Neural-network predictions for possibly hypothetical materials (not first-principles results)

[ML-r2SCAN+U+rVV10] Mg2Co10I3Br21 (P-1): valence-band separation E_v1 − E_v2 within the VBM spin channel = 0.02 eV